Machine-learning estimates, not calculations

Calculations on the orthorhombic ruthenium diboride (100)/cubic molybdenum(111) interface with surrogate r²SCAN+rVV10 yield an ideal work of separation (W_sep) of 4.8 J/m².
Calculations on Fm-3m Ir(110) on Fm-3m CsF(100) with surrogate r²SCAN+rVV10 (remark: this method failed a lab check: work of separation) yield an ideal work of separation (W_sep) of 0.7 J/m².
Calculations on the cubic indium phosphide (110)/orthorhombic silver sulfate (111) interface with surrogate r²SCAN+rVV10 yield an ideal work of separation (W_sep) of 1 J/m².
With surrogate r²SCAN+rVV10, we obtain for R-3m LiPb(10-11) on P-3m1 Cs2PtC2(10-10) (remark: this method failed a lab check: work of separation) an ideal work of separation (W_sep) of 0.4 J/m².
Calculations on Fd-3m LaRh2(110) on Ibam V6Si5(011) with surrogate r²SCAN+rVV10 yield an ideal work of separation (W_sep) of 3.7 J/m².
With surrogate r²SCAN+rVV10, we obtain for the orthorhombic copper germanium telluride (010)/hexagonal InGaO3(0001) interface (remark: this method failed a lab check: work of separation) an ideal work of separation (W_sep) of 0.7 J/m².
Calculations on the hexagonal palladium silicide (11-21)/orthorhombic lead(II) oxide (100) interface with surrogate r²SCAN+rVV10 (remark: this method failed a lab check: work of separation) yield an ideal work of separation (W_sep) of 0.7 J/m².
With surrogate r²SCAN+rVV10, we obtain for the cubic LaMg2(111)/orthorhombic zirconium disilicide (010) interface an ideal work of separation (W_sep) of 2.9 J/m².
With surrogate r²SCAN+rVV10, we obtain for the tetragonal InPS4(100)/rhombohedral bismuth selenide (0001) interface an ideal work of separation (W_sep) of 0.2 J/m².
With surrogate r²SCAN+rVV10, we obtain for the trigonal Cs2PtC2(10-10)/tetragonal germanium dioxide (100) interface an ideal work of separation (W_sep) of 0.5 J/m².
With surrogate r²SCAN+rVV10, we obtain for the tetragonal Ir3Si(001)/tetragonal AlGaAs2(001) [zincblende (100)] interface (remark: this method failed a lab check: work of separation) an ideal work of separation (W_sep) of 2.5 J/m².
With surrogate r²SCAN+rVV10, we obtain for the cubic chromium(111)/cubic TiRe(111) interface an ideal work of separation (W_sep) of 6.5 J/m².
Calculations on the tetragonal Ta2Se(001)/monoclinic calcium dialuminate (11-1) interface with surrogate r²SCAN+rVV10 (remark: this method failed a lab check: work of separation) yield an ideal work of separation (W_sep) of 0.3 J/m².
With surrogate r²SCAN+rVV10, we obtain for the hexagonal Sc5Si3(10-10)/rhombohedral RbLaSe2(0001) interface (remark: this method failed a lab check: work of separation) an ideal work of separation (W_sep) of 0.3 J/m².
Calculations on bismuth(0001) on top of calcium tungstate (001) (scheelite type) with surrogate r²SCAN+rVV10 (remark: this method failed a lab check: a work of adhesion's change between two substrates) yield a separation work of 0.3 J/m².
Calculations on magnesium(0001) on top of disilicon dinitride oxide (110) (sinoite type) with surrogate r²SCAN+rVV10 (remark: this method failed its lab check) yield a separation work of 1.6 J/m².
With surrogate r²SCAN+rVV10, we obtain for the tetragonal CoPt(101)/tetragonal silver tetrafluoroaurate (112) interface (remark: this method failed a lab check: work of separation) an ideal work of separation (W_sep) of 1.2 J/m².
Calculations on the hexagonal molybdenum phosphide (0001)/cubic vanadium dihydride (111) interface with surrogate r²SCAN+rVV10 yield an ideal work of separation (W_sep) of 4.2 J/m².
With surrogate r²SCAN+rVV10, we obtain for Im-3m Nb(110) on Fm-3m RbCl(110) (remark: this method failed a lab check: work of separation) an ideal work of separation (W_sep) of 0.5 J/m².
Calculations on the tetragonal MnIr(112)/cubic VIr3(100) interface with surrogate r²SCAN+rVV10 yield an ideal work of separation (W_sep) of 5.1 J/m².
With surrogate r²SCAN+rVV10, we obtain for lead(111) on top of titanium disilicide (111) (C54 structure) (remark: this method has passed no lab check, and failed one on pairs that react) a separation work of 1 J/m².
With surrogate r²SCAN+rVV10, we obtain for the orthorhombic Pd2B(010)/tetragonal V3S(110) interface an ideal work of separation (W_sep) of 2.8 J/m².
Calculations on the cubic gold(110)/cubic copper niobium sulfide (110) interface with surrogate r²SCAN+rVV10 (remark: this method failed a lab check: work of separation) yield an ideal work of separation (W_sep) of 1.1 J/m².
Calculations on lanthanum(001) on top of disilicon dinitride oxide (110) (sinoite type) with surrogate r²SCAN+rVV10 (remark: this method failed its lab check) yield a separation work of 2.5 J/m².